# Neural-network predictions for known or invented materials (not first-principles results)

| Crystal | Space group | Case | Functional | Result |
|---|---|---|---|---|
| Mg$_{2}$Mn$_{2}$O$_{5}$ | Pca2$_{1}$ | - | ML-r²SCAN+U shifted to the HSE06 gap | lowest photon energy with direct absorption coefficient α$_{dir}$ ≥ 1 μm⁻¹ 3.0 eV |
| Pd$_{2}$Si$_{2}$U | I4/mmm | neutral vacant Pd site, palladium chemical potential at its upper limit | ML-r²SCAN | formation energy before relaxation 2.0 eV |
| HoO$_{9}$P$_{3}$ | P2$_{1}$/c | - | ML-r²SCAN | sound velocity v$_{T}$ (shear mode) 3.1 km/s |
| B$_{13}$La | Fm$\bar{3}$c | - | ML-r²SCAN | ρ$_{calc}$ 3.8 g/cm³ |
| ordered GeTe$_{0.4}$S$_{1.6}$ | I$\bar{4}$ | - | ML-r²SCAN+SOC | spin-splitting parameter α of the valence band 0.104 eV Å |
| ScHf5N4 | C2/m | - | ML-r²SCAN | T$_{lum}$ (film thickness 10 nm) 30 % |
| Mn2In3O8 | C2/m | - | ML-r²SCAN+U+rVV10 | lowest energy among non-FM spin configurations, referenced to FM -6 meV per magnetic atom |
| K5InW4O16 | I41/a | - | ML-r²SCAN | estimated rate of change of the minimum vertical gap with the natural logarithm of volume -1.3 eV |